Surrogate-model predictions

YZn(110) [Pm-3m] on FeAl<sub>3</sub>Si<sub>2</sub>(001) [Pbcn] | estimated r2SCAN+rVV10 | work of separation per unit area 3.11 J/m2
La(001) on Nb-terminated 211 MAX-structured Nb<sub>2</sub>AlC(0001) | estimated r2SCAN+rVV10 (remark: this method has passed no lab check, and failed one on pairs that react) | interface separation energy 2.89 J/m2
ScSb(100) [Fm-3m] on TaN(100) [Fm-3m] | estimated r2SCAN+rVV10 | work of separation per unit area 1.34 J/m2
P6/mmm YCu5(10-10) on P63/mmc PdTe(10-11) | estimated r2SCAN+rVV10 | work of separation per unit area 2.4 J/m2
Ru(10-10) [P6<sub>3</sub>/mmc] on Th<sub>3</sub>N<sub>4</sub>(0001) [R-3m] | estimated r2SCAN+rVV10 (remark: this method failed a lab check: work of separation) | work of separation per unit area 2.64 J/m2
Cr(110) [Im-3m] on ScN(100) [Fm-3m] | estimated r2SCAN+rVV10 (remark: this method failed a lab check: work of separation) | work of separation per unit area 2.13 J/m2
InTe(110) [Fm-3m] on HgCdO<sub>2</sub>(100) [C2/m] | estimated r2SCAN+rVV10 (remark: this method failed a lab check: work of separation) | work of separation per unit area 0.99 J/m2
Ir(111) on CrB-structured NbB(010) | estimated r2SCAN+rVV10 (remark: this method has passed no lab check, and failed one on pairs that react) | interface separation energy 5.48 J/m2
Ni<sub>2</sub>B(101) [I4/mcm] on Hf<sub>5</sub>Ge<sub>3</sub>(10-11) [P6<sub>3</sub>/mcm] | estimated r2SCAN+rVV10 | work of separation per unit area 4.28 J/m2
Pt<sub>2</sub>Ge(10-10) [P-62m] on BaPd(010) [Cmcm] | estimated r2SCAN+rVV10 | work of separation per unit area 1.91 J/m2
P63/mmc Ti2GaC(0001) on P63/mmc Ti2AlN(0001) | estimated r2SCAN+rVV10 | work of separation per unit area 5.04 J/m2
Fm-3m Th(100) on C2/m NbAs2(001) | estimated r2SCAN+rVV10 | work of separation per unit area 3.32 J/m2
Ti<sub>8</sub>C<sub>5</sub>(01-12) [R-3m] on NbN(100) [Fm-3m] | estimated r2SCAN+rVV10 | work of separation per unit area 4.51 J/m2
Ru(0001) [P6<sub>3</sub>/mmc] on Nb<sub>4</sub>N<sub>5</sub>(001) [I4/m] | estimated r2SCAN+rVV10 | work of separation per unit area 2.91 J/m2
GaF<sub>3</sub>(10-14) [R-3c] on BAs(110) [F-43m] | estimated r2SCAN+rVV10 | work of separation per unit area 1.99 J/m2
FePt(100) [P4/mmm] on Ca<sub>3</sub>WO<sub>6</sub>(010) [P2<sub>1</sub>/c] | estimated r2SCAN+rVV10 (remark: this method failed a lab check: work of separation) | work of separation per unit area 1.65 J/m2
Li(100) [Im-3m] on LuPd(110) [Pm-3m] | estimated r2SCAN+rVV10 | work of separation per unit area 1.41 J/m2
Au(111) [Fm-3m] on BaF<sub>2</sub>(110) [Fm-3m] | estimated r2SCAN+rVV10 (remark: this method failed a lab check: work of separation) | work of separation per unit area 0.41 J/m2
Nb<sub>2</sub>B<sub>3</sub>(010) [Cmcm] on Cu<sub>2</sub>CdSnTe<sub>4</sub>(101) [I-42m] | estimated r2SCAN+rVV10 (remark: this method failed a lab check: work of separation) | work of separation per unit area 2.76 J/m2
Cu<sub>3</sub>TaS<sub>4</sub>(110) [P-43m] on Zn<sub>2</sub>PN<sub>3</sub>(100) [Cmc2<sub>1</sub>] | estimated r2SCAN+rVV10 | work of separation per unit area 0.89 J/m2
VFeSb(110) [F-43m] on CdSnP<sub>2</sub>(110) [I-42d] | estimated r2SCAN+rVV10 | work of separation per unit area 2.43 J/m2
RbCaF<sub>3</sub>(100) [Pm-3m] on LiF(100) [Fm-3m] | estimated r2SCAN+rVV10 | work of separation per unit area 0.45 J/m2
RuO<sub>2</sub>(100) [P4<sub>2</sub>/mnm] on ThSe<sub>2</sub>(101) [Pnma] | estimated r2SCAN+rVV10 (remark: this method failed a lab check: work of separation) | work of separation per unit area 1.69 J/m2
ThNi<sub>2</sub>(0001) [P6/mmm] on YbPd(111) [Pm-3m] | estimated r2SCAN+rVV10 | work of separation per unit area 3.36 J/m2
Ac(111) [Fm-3m] on Al(111) [Fm-3m] | estimated r2SCAN+rVV10 | work of separation per unit area 1.98 J/m2
Y<sub>4</sub>C<sub>5</sub>(110) [Pbam] on CuTe(001) [Pmmn] | estimated r2SCAN+rVV10 | work of separation per unit area 1.06 J/m2
ZrSi(010) [Cmcm] on Pb<sub>2</sub>ZrTiO<sub>6</sub>(110) [I4mm] [perovskite (100)] | estimated r2SCAN+rVV10 (remark: this method failed a lab check: work of separation) | work of separation per unit area 1.15 J/m2
Ti<sub>3</sub>Al(10-10) [P6<sub>3</sub>/mmc] on C(0001) [P6<sub>3</sub>/mmc] | estimated r2SCAN+rVV10 | work of separation per unit area 1.44 J/m2
BaWO<sub>4</sub>(001) [I4<sub>1</sub>/a] on Sr<sub>3</sub>Ti<sub>2</sub>O<sub>7</sub>(001) [I4/mmm] | estimated r2SCAN+rVV10 | work of separation per unit area 0.84 J/m2
P63/mmc TiSe(10-10) on Fm-3m KBr(100) | estimated r2SCAN+rVV10 (remark: this method failed a lab check: work of separation) | work of separation per unit area 0.19 J/m2
Bi<sub>2</sub>GeO<sub>5</sub>(100) [Cmc2<sub>1</sub>] on La<sub>2</sub>Sn<sub>2</sub>O<sub>7</sub>(100) [Fd-3m] | estimated r2SCAN+rVV10 | work of separation per unit area 1.87 J/m2
Sc<sub>2</sub>C(0001) [P-3m1] on TiSi<sub>2</sub>(001) [Fddd] | estimated r2SCAN+rVV10 | work of separation per unit area 3.1 J/m2